Estimated by a model fitted to DFT

- quartz-type GeO2, complex of the Cl_i defect and Cl occupying one O site at nearest-neighbour separation: ML-predicted HSE06 binding energy evaluated at the host's own trapped hole's level -0.43 eV
- monoclinic ZrO2 (space group P21/c), Si occupying one O site as a nearest neighbour of Sn substituting for Zr: ML-predicted HSE06 energy lowering upon pairing, Si_O(0) + Sn_Zr(0) → Si_O–Sn_Zr(0) 1.12 eV
- MgO (space group Fm-3m), B-on-Mg substitution as a nearest neighbour of one Cl atom in place of a host O atom: surrogate HSE06 binding energy with pair and constituents neutral 2.24 eV
- crystalline InGaZnO4, with Ga and Zn ordered in rows, nearest-neighbour pair of La substituting for Zn and substitutional W on the In site: ML-estimated HSE06 defect-pair binding energy for La_Zn(+1) + W_In(+2) → La_Zn–W_In(+3) -0.43 eV